ML-r2SCAN predicts that tetragonal Ba₂CaGa [P4/mmm, No. 123] has a stiffness coefficient c12 of 9 GPa. ML-r2SCAN gives orthorhombic Sr₅Rh₂Ag₂ [Cmce, No. 64] a stiffness coefficient c12 of 23 GPa. ML-r2SCAN gives ScYCr2Ga [Imm2] a stiffness coefficient c12 of 45 GPa. ML-r2SCAN predicts that orthorhombic PuMg₆Al₆Pd₁₂ [Pmmm, No. 47] has a stiffness coefficient c12 of 102 GPa. ML-r2SCAN+U gives orthorhombic MnCr₂MoO₈ [Cmmm, No. 65] a stiffness coefficient c12 of 26 GPa. ML-r2SCAN predicts that Fe6Ni9Pt8 [Cmmm] has a stiffness coefficient c12 of 180 GPa. ML-r2SCAN predicts that hexagonal Sr₅Cu₄Bi₅Au₆ [P6₃/m, No. 176] has a stiffness coefficient c12 of 46 GPa. ML-r2SCAN gives tetragonal CsCu₂Sb [P42₁2, No. 90] a stiffness coefficient c12 of 15 GPa. ML-r2SCAN gives monoclinic Lu₂ZnO₄ [P2₁/c, No. 14] a stiffness coefficient c12 of 107 GPa. ML-r2SCAN gives tetragonal Ni₂AgSn₂ [P4/mbm, No. 127] a stiffness coefficient c12 of 101 GPa. ML-r2SCAN predicts that orthorhombic Y₃Pd₄Zn₄ [Immm, No. 71] has a stiffness coefficient c12 of 99 GPa. ML-r2SCAN+rVV10 gives monoclinic Ba₂LaYSe₄ [P2/m, No. 10] a stiffness coefficient c12 of 31 GPa. ML-r2SCAN+U predicts that Ba3Fe2NdO9 [C2/m] has a stiffness coefficient c12 of 75 GPa. ML-r2SCAN predicts that Mg4Al3Ni2Sn3Pd [P4/mmm] has a stiffness coefficient c12 of 52 GPa. ML-r2SCAN predicts that tetragonal Ti₂VAl [P4/mmm, No. 123] has a stiffness coefficient c12 of 94 GPa. ML-r2SCAN gives monoclinic RhP₃Si₄ [Pm, No. 6] a stiffness coefficient c12 of 68 GPa. ML-r2SCAN predicts that cubic LaNa₃Ti₄O₁₂ [Im3̄, No. 204] has a stiffness coefficient c12 of 107 GPa. ML-r2SCAN gives monoclinic SrLu₅Zr₆CuSe₈ [C2/m, No. 12] a stiffness coefficient c12 of 51 GPa. ML-r2SCAN predicts that monoclinic MnMo₈ [C2/m, No. 12] has a stiffness coefficient c12 of 155 GPa. ML-r2SCAN predicts that Co2P [P-62m] has a stiffness coefficient c12 of 176 GPa. ML-r2SCAN gives cubic ScPdCuAg [F4̄3m, No. 216] a stiffness coefficient c12 of 124 GPa. ML-r2SCAN+U predicts that monoclinic Sr₅FeO₆ [C2/m, No. 12] has a stiffness coefficient c12 of 63 GPa. ML-r2SCAN gives orthorhombic La₂Au₄Ga₅ [Fmmm, No. 69] a stiffness coefficient c12 of 66 GPa. ML-r2SCAN gives tetragonal MgMnGa₅ [P4/mmm, No. 123] a stiffness coefficient c12 of 24 GPa. ML-r2SCAN+rVV10 gives orthorhombic Ag₂SiSe₃ [Cmc2₁, No. 36] a stiffness coefficient c12 of 43 GPa. ML-r2SCAN predicts that monoclinic Lu₆In₅Fe₆Cu₅ [C2/m, No. 12] has a stiffness coefficient c12 of 66 GPa. ML-r2SCAN+rVV10 gives tetragonal Pb₂TeF₂ [I4/mmm, No. 139] a stiffness coefficient c12 of 43 GPa. ML-r2SCAN predicts that DyCu3B2 [P6/mmm] has a stiffness coefficient c12 of 92 GPa. ML-r2SCAN predicts that SrCa2Al2Si2 [Immm] has a stiffness coefficient c12 of 20 GPa. ML-r2SCAN predicts that tetragonal ZrPd₄Ir₂ [I4/mmm, No. 139] has a stiffness coefficient c12 of 186 GPa. ML-r2SCAN predicts that tetragonal La₅ScAg₄ [P4/mmm, No. 123] has a stiffness coefficient c12 of 39 GPa. ML-r2SCAN gives Zn6NiSb2Mo6I21 [Cm] a stiffness coefficient c12 of 13 GPa.